# A fitted model's guesses (not calculations)

amorphous Al₂₆S₇₄ (at.%) | ML-r2SCAN+D3 (remark: a learned potential made the glass) | energy of formation -0.6 eV atom⁻¹
amorphous (SiO₂)₀.₉₄₇(Sc₂O₃)₀.₀₅₃ | ML-DFT (r2SCAN) (remark: a learned potential made the glass) | energy of formation -3.0 eV atom⁻¹
amorphous Sb79La21 oxide | ML-DFT (r2SCAN) (remark: a learned potential made the glass) | energy of formation -2.1 eV atom⁻¹
amorphous Bi₂₃Ge₂₉Te₄₈ (at.%) | ML-r2SCAN+D3 (remark: a learned potential made the glass) | energy of formation -0.1 eV atom⁻¹
amorphous (La₂O₃)₀.₅₆(Sc₂O₃)₀.₂₇₅(SiO₂)₀.₁₁(TiO₂)₀.₀₅₅ | ML-DFT (r2SCAN) (remark: a learned potential made the glass) | energy of formation -3.5 eV atom⁻¹
amorphous As27Si7Se49S17 | ML-r2SCAN+D3 (remark: a learned potential made the glass) | energy of formation -0.1 eV atom⁻¹
amorphous Ga₂₇Se₇₃ (at.%) | ML-r2SCAN+D3 (remark: a learned potential made the glass) | energy of formation -0.3 eV atom⁻¹
amorphous Si₀.₈₉Al₀.₁₁O₁.₇₅N₀.₁₃ | ML-DFT (r2SCAN) (remark: a learned potential made the glass) | energy of formation -2.8 eV atom⁻¹
amorphous Se oxynitride with 10% N | ML-DFT (r2SCAN) (remark: a learned potential made the glass) | energy of formation -1.3 eV atom⁻¹
amorphous (Al₂O₃)₀.₅₄₅(La₂O₃)₀.₂₄₁(SiO₂)₀.₂₁₄ | ML-DFT (r2SCAN) (remark: a learned potential made the glass) | energy of formation -3.3 eV atom⁻¹
amorphous Ga₁₈Ge₂₇Si₆S₄₉ (at.%) | ML-r2SCAN+D3 (remark: a learned potential made the glass) | energy of formation -0.4 eV atom⁻¹
amorphous Ge₁₇Si₁₆Sb₂₃S₄₄ (at.%) | ML-r2SCAN+D3 (remark: a learned potential made the glass) | energy of formation -0.3 eV atom⁻¹
amorphous (Y₂O₃)₀.₃₇₉(SiO₂)₀.₄₆₉(MgO)₀.₁₅₂ | ML-DFT (r2SCAN) (remark: a learned potential made the glass) | energy of formation -3.4 eV atom⁻¹
amorphous Ge₁₇Si₁₁S₇₂ (at.%) | ML-r2SCAN+D3 (remark: a learned potential made the glass) | energy of formation -0.3 eV atom⁻¹
amorphous Mg58Sb30Ta12 oxide | ML-DFT (r2SCAN) (remark: a learned potential made the glass) | energy of formation -2.5 eV atom⁻¹
amorphous As48Al33La19 oxynitride with 34% N | ML-DFT (r2SCAN) (remark: a learned potential made the glass) | energy of formation -2.1 eV atom⁻¹